Surrogate-model predictions

Compound & Space group & Case & Theory & Remark & Result \\
\hline
bixbyite In2O3 & Ia-3 & single As atom replacing In and the As-on-In substitution on neighbouring sites & surrogate HSE06 & shallow levels aren't counted & energy of the +4/+2 transition below the conduction band bottom 1.05 eV \\
monoclinic ZrO2 & P21/c & substitutional Si on the Zr site in the first coordination shell of P occupying one Zr site & ML-predicted HSE06 & shallow levels aren't counted & depth of the +1/-1 level below the CBM 1.05 eV \\
α-quartz GeO2 & P3121 & Ca replacing a Ge atom next to substitutional Ti on the Ge sublattice & ML-predicted HSE06 & - & defect-pair binding energy for Ca_Ge(-1) + Ti_Ge(0) → Ca_Ge–Ti_Ge(-1) 0.54 eV \\
alpha-Al2O3 & R-3c & phosphorus atom occupying an oxygen site next to a sodium atom at an interstitial site & ML-HSE06 & - & pair binding energy at total charge +4 -0.65 eV \\
alpha-quartz SiO2 & - & nearest-neighbour pair of Nb occupying one Si site and an interstitial Fe atom & surrogate HSE06 & shallow levels aren't counted & transition level above valence band (0/-1) 6 eV \\
2H-WS2 & P63/mmc & extra Cr atom between lattice sites immediately neighbouring Ca substituting for W & estimated HSE06 & - & binding energy evaluated at the conduction band's bottom 1.15 eV \\
baddeleyite-type HfO2 & - & interstitial Be paired with Be substituting for Hf at nearest-neighbour distance & surrogate HSE06 & - & binding energy (positive if they attract) (between neutral defects) 8.45 eV \\
Hf0.5Zr0.5O2 in hafnia's polar orthorhombic form, with Hf and Zr in alternate (001) planes & - & single Mn interstitial immediately neighbouring a single Ge atom replacing Hf & surrogate HSE06 & - & binding energy with the Fermi level at the host's own trapped hole's level 0.84 eV \\
cubic BN & - & 1NN complex of an extra C atom between lattice sites with Mn at a site normally held by B & estimated HSE06 & - & charge-conserving binding energy for Mn_B(+1) + C_i(+1) → Mn_B–C_i(+2) 0.89 eV \\
3C-SiC & - & interstitial H next to interstitial Mn & ML-HSE06 & shallow levels aren't counted & transition level for +2/+1 relative to the VBM 0.98 eV \\
rutile SnO2 & P42/mnm & nearest-neighbor pair of a Zr_Sn substitution and substitutional silicon on the tin sublattice & ML-HSE06 & - & fixed-charge binding energy (q = +1) 0.34 eV \\
wurtzite GaN & P63mc & complex of substitutional Cu on the Ga site and Zn substituting for Ga at nearest-neighbour separation & ML-estimated HSE06 & - & neutral complex dissociation energy 0.43 eV \\
InGaZnO4 & P2/m & Na_In-W_In pair, an ordered alloy & estimated HSE06 & - & binding energy (positive if they attract) (between neutral defects) 5.73 eV \\
zinc-blende BAs & - & nearest-neighbour pair of a single O atom replacing As and Be on the B sublattice & estimated HSE06 & shallow levels aren't counted & transition level above valence band (0/-1) 1.25 eV \\
hexagonal La2O3 & - & C at a site normally held by O with the Y-on-La substitution as its nearest neighbour & estimated HSE06 & - & energy released by the reaction C_O(0) + Y_La(0) → C_O–Y_La(0) 0.38 eV \\
hafnon, HfSiO4 & - & Mg substituting for Si adjacent to a single Ge atom replacing Si & ML-HSE06 & shallow levels aren't counted & thermodynamic -2/-4 level above the valence band 6.47 eV \\